Y3BiSe2(131) surface in C2/m, no. 12 was studied in ML-r2SCAN, where its work function equals 2.98 eV.

LiLaCd2(001) surface in P4/nmm, no. 129 was studied in ML-r2SCAN, where its work function equals 2.97 eV.

The (111) surface of Ba2Pd3ZnSb4 in P-4m2 was studied in ML-r2SCAN+rVV10, where its work function equals 3.84 eV.

The (001) surface of HfIrSi in Pnma was studied in ML-r2SCAN, where its work function equals 4.26 eV.

Hf4MnC4(110) surface in I4/m, no. 87 was studied in ML-r2SCAN, where its work function equals 3.18 eV.

Within ML-r2SCAN, Lu6Hf12Ga4N9(20-1) surface in C2/m, no. 12 is found to have a work function of 3.77 eV.

Within ML-r2SCAN, Ir13Al16(110) surface in I-43m, no. 217 is found to have a work function of 4.78 eV.

Within ML-r2SCAN, ZnPt5P(100) surface in P4/mmm, no. 123 is found to have a work function of 5.02 eV.